Crystal	Space group	Functional	Result
NaCaNbO₄	#63	ML-r2SCAN	Θ_D 387 K
C₁₀H₁₆ClNO₄	#11	ML-HSE06	estimated minimum vertical band gap in the presence of SOC 4.82 eV
BaCaHfSnO₆	#216	ML-HSE06	estimated minimum direct energy gap 5.71 eV
Cs₂SrMgSn₂	#23	ML-r²SCAN+rVV10	electron effective mass m_e* along the c direction 0.88 m_0